# Values estimated by a neural network for real and hypothetical materials (not simulated directly)

When a selenium-site vacancy in anti-PbCl2-type caesium selenide is calculated with ML-r2SCAN with HSE06 band edges (remark: further charges may be stable), the transition level above valence band (0/-1) is 3.15 eV.

When Pd3Sn(111)/cubic HfO2(110), lattice match 2 is calculated with ML-r2SCAN+rVV10 (remark: this method failed a lab check), the work of separation is 1.31 J/m².

When the (10-10) surface of Ce4Eu4At3I21 [P-3] is calculated with ML-r2SCAN+rVV10, the surface energy is 0.21 J/m2.

When substitutional bromine on the sulfur site in ZnAlAsS [Pmn21] is calculated with ML-DFT-HSE06 (remark: further charges may be stable), the transition level above valence band (+1/0) is 2.46 eV.

We ran ML-DFT-r2SCAN on Hf3AlN2 [Imma] and found that its estimated band gap is 0.00 eV.

We ran ML-r2SCAN+rVV10 on P63/mmc Ta4AlC3(0001) on P63/mmc MoS2(0001) (remark: this method failed a lab check) and found that its work of separation is 2.00 J/m².

When glassy Si0.42Ti0.42La0.16O1.92 is calculated with ML-DFT-HSE06 (remark: a learned potential made the glass), the estimated gap with tail states is 4.53 eV.

When the ML ZrNCl/ZrSiS interface is calculated with ML-r2SCAN+rVV10, the unrelaxed work of separation is 0.24 J/m².

When In0.4375Al0.0625Ga0.5P/GaAs, coherently strained to (001)-oriented AlAs is calculated with ML-HSE06 with spin–orbit coupling (remark: this method failed a lab check), the electron barrier from the first layer into the second is -0.26 eV.

When glassy Se29Te20W51 is calculated with ML-r2SCAN+rVV10 (remark: a learned potential made the glass), the formation energy is -0.01 eV/atom.

When K2Ni3F8 (1 7 0) [C2221] (from the bulk band edges) is calculated with ML-DFT-HSE06, the ionization potential is 7.59 eV.

We ran ML-r2SCAN with HSE06's shift on glassy AlLuOxNy (Al:Lu = 70:30, O:N = 63:37) (remark: a learned potential made the glass; this method failed a lab check) and found that its estimated Tauc gap is 4.20 eV.

When AlAsP (81.25% P)/GaAsSb (81.25% Sb), coherently strained to (110)-oriented Al0.4375Ga0.5625As0.625Sb0.375 is calculated with ML-HSE06 with spin–orbit coupling (remark: this method failed a lab check), the electron barrier from the first layer into the second is 0.33 eV.

We ran ML-r2SCAN+rVV10 on bilayer Mo6AgTe6 (remark: this method failed a lab check) and found that its work of separation is 0.348 J/m².

We ran ML-DFT-r2SCAN on NbMnFeGa (2 1 1) [F-43m] and found that its surface energy is 1.94 J/m2.

When Au2B2SeS3 [C2] is calculated with ML-r2SCAN+rVV10, the bulk modulus is 101 GPa.

When Pb27AuSn8Te36 [Pm] is calculated with ML-r2SCAN+rVV10, the formation energy is -0.38 eV/atom.

We ran ML-DFT-r2SCAN on glassy In29Sb18Te53 (remark: a learned potential made the glass) and found that its static dielectric constant is 29.7.

We ran ML-DFT-r2SCAN on a pair of Pd_Ba and Ba_Pd antisite defects in Ba6PdAs [P-31c] (charge: 0) and found that its energy to exchange two nearby atoms is 2.70 eV.

We ran ML-DFT-r2SCAN on C12H12CrO6 (21-31) [R3] and found that its ionization potential is 5.36 eV.

We ran ML-r2SCAN+rVV10 on Bi9Te [R3m] and found that its estimated band gap is 0.00 eV.

When Sc2CoCuGe4 [Amm2] is calculated with ML-DFT-r2SCAN, the bulk modulus is 110 GPa.

We ran ML-r2SCAN with HSE06 band edges on substitutional calcium on the barium site in barium magnesium fluoride [Cmc21] (in the growth that favours it most) (remark: further charges may be stable) and found that its formation energy with Fermi level in mid gap is 0.11 eV.

When Ba3Al6CoSi3Ge3 [I4/mmm] is calculated with ML-DFT-r2SCAN, the bulk modulus is 62 GPa.

We ran ML-DFT-HSE06 on Ag2GeSeS2 [Imm2] and found that its estimated band gap is 0.96 eV.

We ran ML-r2SCAN+U on BaFe2Pb2F12 [Amm2] (remark: without LO-TO splitting) and found that its highest zone-center phonon is 553 cm-1.

When Mg4Sn2S [I4/mmm] is calculated with ML-DFT-HSE06, the estimated band gap is 0.00 eV.

We ran ML-HSE06 on a learned potential's paths on Sr migration by the interstitial mechanism in SrSb2O6 [Pnma] (charge: 2, path: the easiest) and found that its migration barrier is 2.55 eV.

When amorphous Hf50Si39Al11 oxynitride with 38% N is calculated with ML-DFT-r2SCAN (remark: a learned potential made the glass), the static dielectric constant is 14.0.

We ran ML-r2SCAN with HSE06 band edges on ScNi5/Si(111) (remark: this method failed a lab check) and found that its electron barrier is 0.46 eV.

When Sr4PuHf3O12 [P4/mnc] is calculated with ML-DFT-HSE06, the estimated band gap is 3.42 eV.

We ran ML-DFT-HSE06 on Rb2ZnTe2 [P42/mcm] and found that its estimated band gap is 2.59 eV.